Machine-learning estimates, not calculations

We ran surrogate HSE on the Mg_{Zr}-Sn_{Zr} complex in monoclinic zirconium dioxide (remark: shallow levels aren't counted) and found that its ε(0/+) − Ev is 0.67 eV.
When N on O's site next to Y on Si's site in α-quartz SiO2 [P3221] is calculated with ML-HSE (remark: shallow levels aren't counted), the ε(+/2+) − Ev is 1.33 eV.
We ran ML-estimated HSE on the Be_{Al}-Fe_{Al} complex in sapphire (aluminum oxide) (remark: shallow levels aren't counted) and found that its ε(2-/-) − Ev is 4.77 eV.
We ran surrogate HSE on the Ca_{Hf}-Niᵢ complex in monoclinic hafnia [P2₁/c] (remark: shallow levels aren't counted) and found that its ε(+/2+) − Ev is 0.26 eV.
When the As_{N}-Li_{Al} complex in wurtzite aluminum nitride is calculated with ML-predicted HSE (remark: shallow levels aren't counted), the ε(3+/4+) − Ev is 0.69 eV.
When the P_{Ga}-P_{Ga} complex in α-gallium nitride is calculated with ML-HSE (remark: shallow levels aren't counted), the ε(2+/4+) − Ev is 1.71 eV.
When the B_{C}-Oᵢ complex in diamond (carbon) is calculated with ML-HSE (remark: shallow levels aren't counted), the ε(-/0) − Ev is 1.14 eV.
We ran ML-estimated HSE on the Ag_{Si}-Zn_{Si} complex in silicon-I (remark: shallow levels aren't counted) and found that its ε(0/+) − Ev is 0.09 eV.
When the As_{O}-F_{O} complex in rutile titanium dioxide [P4₂/mnm] is calculated with surrogate HSE (remark: shallow levels aren't counted), the ε(2+/4+) − Ev is 1.78 eV.
When the Be_{Si}-Pd_{C} complex in 4H-silicon carbide [P6₃mc] is calculated with surrogate HSE (remark: shallow levels aren't counted), the ε(0/+) − Ev is 0.71 eV.
We ran ML-estimated HSE on the Hf_{La}-Ti_{La} complex in hexagonal lanthana [P3̄m1] (remark: shallow levels aren't counted) and found that its ε(-/0) − Ev is 4.9 eV.